Machine-learning estimates for materials that may not exist (not simulated directly).

We ran ML-r²SCAN+U on Li7O12Ti5 (P1) and found that its effective mass of electrons is 4 mₑ.

We ran ML-DFT (r2SCAN) on Al2Au4Y3(13-1) (C2/m) and found that its specific surface energy is 1.2 J/m².